Approximate values from a learned model for materials that may not exist:

| formula | space group | theory | average interband ε₂ between 800 and 2500 nm |
|---|---|---|---|
| ScCoN2 | P4/nmm | ML-r2SCAN | 17.3 |